Q: What does ML-DFT-r2SCAN give for CaHf2Pt2 [I4/mmm]?
A: The hydrostatic bulk modulus is 118 GPa.

Task: estimate the ML-DFT-r2SCAN result for In20Ni5SnSr3 [P1].
Answer: hydrostatic bulk modulus 58 GPa

Task: estimate the ML-DFT-r2SCAN result for Ac2Cu3Ge4Pt [P-4m2].
Answer: hydrostatic bulk modulus 101 GPa

Task: estimate the ML-DFT-r2SCAN result for Ca2La5Mg3Zn2Cu3 [Cmc21].
Answer: hydrostatic bulk modulus 39 GPa

Task: estimate the ML-r²SCAN+U result for CoAs2Mn2O10 [P-1].
Answer: hydrostatic bulk modulus 169 GPa

Q: What does ML-DFT-r2SCAN give for HfIn3Nb2 [P4/mmm]?
A: The hydrostatic bulk modulus is 119 GPa.

Task: estimate the ML-r²SCAN+rVV10 result for I3Nb2 [C2/m].
Answer: hydrostatic bulk modulus 22 GPa

Task: estimate the ML-DFT-r2SCAN result for Se2Ti3Y6Zn [C2/m].
Answer: hydrostatic bulk modulus 66 GPa